ML estimates for materials that may not exist (not simulated directly)

1. W2La5As(120) surface [Pbam]: ML-r²SCAN+rVV10 surface energy γ 0.99 J/m2